ZrC on GaAs(110) by ML-DFT (r2SCAN) → interface energy 0.34 J/m²
MgCu2/aluminum nitride (000-1) Schottky contact by ML-DFT (r2SCAN) → interface energy 1.73 J/m²
LaZn5/germanium(111) Schottky contact by ML-DFT (r2SCAN) → interface energy 0.32 J/m²
CrB on ZnO(10-10) by ML-DFT (r2SCAN) → interface energy 2.46 J/m²
BaGe6/zinc selenide (001) Schottky contact by ML-DFT (r2SCAN) → interface energy -0.87 J/m²
TiNi2Ga/gallium nitride (000-1) Schottky contact by ML-DFT (r2SCAN) → interface energy 0.92 J/m²
PdGa5/InAlAs2(110) Schottky contact by ML-DFT (r2SCAN) → interface energy 0.44 J/m²
PtIn2/silicon(110) Schottky contact by ML-DFT (r2SCAN) → interface energy 0.77 J/m²
Ta3Sn/3C-SiC(001) Schottky contact by ML-DFT (r2SCAN) → interface energy 1.81 J/m²
ErGa2/zinc oxide (0001) Schottky contact by ML-DFT (r2SCAN) → interface energy -3.08 J/m²
Mo3Si on 4H-SiC(0001) by ML-DFT (r2SCAN) → interface energy 2.24 J/m²
Hf2Cu/O-terminated diamond(111) Schottky contact by ML-DFT (r2SCAN) → interface energy -6.55 J/m²
ZrPt3/InGaP2(001) Schottky contact by ML-DFT (r2SCAN) → interface energy 0.79 J/m²
Ti5Sn3/H-terminated diamond(111) Schottky contact by ML-DFT (r2SCAN) → interface energy 0.23 J/m²
yttrium/AlGaAs2(001) Schottky contact by ML-DFT (r2SCAN) → interface energy -3.13 J/m²
La2Sn5/cadmium selenide (0001) Schottky contact by ML-DFT (r2SCAN) → interface energy -0.90 J/m²
CrCo2Ga/Ga2AsP(001) Schottky contact by ML-DFT (r2SCAN) → interface energy 1.39 J/m²
Hf2Ni/germanium(001) Schottky contact by ML-DFT (r2SCAN) → interface energy 0.00 J/m²
ZrCr2/gallium arsenide (001) Schottky contact by ML-DFT (r2SCAN) → interface energy -0.11 J/m²
ZrCr2/diamond(001) Schottky contact by ML-DFT (r2SCAN) → interface energy 3.10 J/m²
ScAs on GaN(000-1) by ML-DFT (r2SCAN) → interface energy 1.10 J/m²
ErZn12/Ga2AsSb(001) Schottky contact by ML-DFT (r2SCAN) → interface energy 0.62 J/m²
thallium/gallium phosphide (110) Schottky contact by ML-DFT (r2SCAN) → interface energy 0.86 J/m²
ScPt/AlGaSb2(001) Schottky contact by ML-DFT (r2SCAN) → interface energy 0.43 J/m²